ML-r2SCAN predicts that the (01-12) surface of Ti3Mo4C7 (space group R-3m) has a work function of 4.1 eV.
ML-r2SCAN predicts that ScZr2Pt9 (space group No. 123) has a plasma frequency of 3.2 eV.